Machine-learning estimates, not calculations

We ran estimated HSE06 on Mn on Al's site next to Mo on Al's site in theta-Al2O3 (remark: shallow levels aren't counted) and found that its 0/-1 level below the conduction band minimum is 2.33 eV.